Machine-learning estimates, not calculations

SrGa4O7 (110) (C2/c) with an Ir (110) (Fm-3m) overlayer by estimated r²SCAN+rVV10 (remark: this method failed a lab check: work of separation) => ideal work of separation (W_sep) 1.9 J m-2
Ca (110) (Fm-3m) with a PtSn (10-10) (P63/mmc) overlayer by estimated r²SCAN+rVV10 => ideal work of separation (W_sep) 2.81 J m-2
TbZn (110) (Pm-3m) with a Cu (100) (Fm-3m) overlayer by estimated r²SCAN+rVV10 => ideal work of separation (W_sep) 2.77 J m-2
Ir (001)/lithiophosphate-structured Li3PO4 (010) interface by estimated r²SCAN+rVV10 (remark: this method failed a lab check: a work of adhesion's change between two substrates) => separation work 1.03 J m-2
Cmcm La3TaO7(001) on R3m GeTe(11-20) by estimated r²SCAN+rVV10 => ideal work of separation (W_sep) 0.76 J m-2
Im-3m W(111) on P63/mmc MnAs(10-11) by estimated r²SCAN+rVV10 => ideal work of separation (W_sep) 3.46 J m-2
FeSe2 (101) (Pnnm) with an Al (110) (Fm-3m) overlayer by estimated r²SCAN+rVV10 (remark: this method failed a lab check: work of separation) => ideal work of separation (W_sep) 1.32 J m-2
HoTl (111) (Pm-3m) with a ScGe2 (010) (Cmcm) overlayer by estimated r²SCAN+rVV10 => ideal work of separation (W_sep) 2.25 J m-2